Learned estimates of DFT results:

ML-rev-vdW-DF2 predicts that Ca₃Zn (#63) has a predicted energy band gap of 0.00 eV.